Estimates for ideal, clean interfaces

Calculations on a film of cubic LaZn (111) on orthorhombic Cu₃Sn (100) with ML-estimated r²SCAN+rVV10 yield a work of interfacial separation of 2.13 J/m². With ML-estimated r²SCAN+rVV10, we obtain for a film of Td-TaIrTe₄ (001) on hexagonal Hf (0001) a work of interfacial separation of 1.7 J/m².